ML-r2SCAN predicts that tetragonal Nb8 Pt1 (I4/mmm) has a Poisson ratio of 0.355. ML-r²SCAN+rVV10 gives monoclinic Ga16 H16 N2 O4 Zn1 (P2/c) a Poisson ratio of 0.285. ML-r2SCAN predicts that rhombohedral Au1 Ni3 Si8 (R3̄) has a Poisson ratio of 0.326. ML-r2SCAN predicts that tetragonal Mg1 Pr2 Si2 (P4/mbm) has a Poisson ratio of 0.203. ML-r2SCAN gives triclinic Mo1 Ti1 (P1̄) a Poisson ratio of 0.345. ML-r²SCAN+U predicts that monoclinic MnC₂O₄·2H₂O (C2/c) has a Poisson ratio of 0.304. ML-r²SCAN+rVV10 gives triclinic C₁₀H₈CoN₆O₄S₂ (P1̄) a Poisson ratio of 0.313. ML-r2SCAN predicts that orthorhombic Ag1 Ge1 Te4 Zr1 (Imma) has a Poisson ratio of 0.355. ML-r2SCAN predicts that hexagonal C4 Ga2 Sr5 (P6₃/mmc) has a Poisson ratio of 0.269. ML-r2SCAN gives tetragonal Ca2 In1 Pd5 (I4/mmm) a Poisson ratio of 0.316. ML-r2SCAN gives Co2ZnHf3 (P4/mmm) a Poisson ratio of 0.282. ML-r2SCAN predicts that LiCa2Ge3 (Pnnm) has a Poisson ratio of 0.193. ML-r2SCAN gives orthorhombic Al1 C1 Zr3 (Cmcm) a Poisson ratio of 0.221. ML-r2SCAN gives orthorhombic Au1 Mo1 W2 (Amm2) a Poisson ratio of 0.319. ML-r2SCAN gives trigonal Al3 Mo4 W2 (P3̄m1) a Poisson ratio of 0.308. ML-r2SCAN gives trigonal Ga1 In1 O6 W1 (P3̄1c) a Poisson ratio of 0.307. ML-r2SCAN predicts that tetragonal Au3 Pt1 Ti8 (P4/mmm) has a Poisson ratio of 0.320. ML-r2SCAN predicts that SrMgAu2Al2 (P-3m1) has a Poisson ratio of 0.273. ML-r2SCAN predicts that monoclinic Nb3 Ru4 Ta16 Ti9 (C2) has a Poisson ratio of 0.339. ML-r2SCAN gives tetragonal Rh2 Sr1 Ta1 (P4/mmm) a Poisson ratio of 0.325. ML-r2SCAN gives orthorhombic Au1 Ge4 Mg2 Pt1 (Amm2) a Poisson ratio of 0.375. ML-r2SCAN predicts that PtSnO4 (P2/m) has a Poisson ratio of 0.321. ML-r²SCAN+U gives triclinic Al2 Mg1 Nb1 Y6 (P1) a Poisson ratio of 0.279. ML-r2SCAN gives orthorhombic Ir5 Mo4 Ta1 Ti5 (Amm2) a Poisson ratio of 0.296.